| Crystal | Theory | Remark | Electron barrier [eV] |
|---|---|---|---|
| monolayer MoSe2 on Ag(111) | ML-r2SCAN+rVV10 with HSE06 band edges | this method failed a lab check | 0.46 |